Estimated by a model fitted to DFT

surrogate r2SCAN+rVV10 run on Co2FeAl(110) (Fm-3m)/RuIn3(101) (P42/mnm) interface (remark: this method failed a lab check: work of separation) finished: work of separation = 2.63 J/m²
surrogate r2SCAN+rVV10 run on Mo2N(100) (I41/amd)/Cr(110) (Im-3m) interface finished: work of separation = 4.03 J/m²
surrogate r2SCAN+rVV10 run on Au(001) on a SrF2(111) substrate (remark: this method failed a lab check: a work of adhesion's change between two substrates) finished: work of separation = 0.48 J/m²
surrogate r2SCAN+rVV10 run on P6/mmm BaAg5(10-10) on Pm-3n Nb3Sn(110) finished: work of separation = 2.95 J/m²
surrogate r2SCAN+rVV10 run on Sc(0001) on a quartz-structured SiO2(0001) substrate (remark: this method failed a lab check: a work of adhesion's change between two substrates) finished: work of separation = 0.39 J/m²
surrogate r2SCAN+rVV10 run on Ag3Sn(100) (Pmmn)/Ru5Si3(010) (Pbam) interface finished: work of separation = 2.52 J/m²
surrogate r2SCAN+rVV10 run on RbLaS2(10-11) (R-3m)/SnS(100) (Pnma) interface finished: work of separation = 0.32 J/m²
surrogate r2SCAN+rVV10 run on C(110) (Fd-3m)/Cu3TaS4(110) (P-43m) interface finished: work of separation = 1.03 J/m²
surrogate r2SCAN+rVV10 run on BaAg2(112) (Imma)/NiSi2(110) (Fm-3m) interface finished: work of separation = 1.68 J/m²
surrogate r2SCAN+rVV10 run on LaMg(110) (Pm-3m)/Fe2B(001) (I4/mcm) interface finished: work of separation = 2.82 J/m²
surrogate r2SCAN+rVV10 run on V3S(110) (I-42m)/ThIr5(0001) (P6/mmm) interface finished: work of separation = 4.62 J/m²
surrogate r2SCAN+rVV10 run on Fm-3m ThGe(100) on Im-3m K(110) finished: work of separation = 0.65 J/m²